ML-DFT (r2SCAN) gives Ir2Bi2Fe2ZnTi (#7) an electronic DOS at the Fermi energy of 0.476 per eV per atom.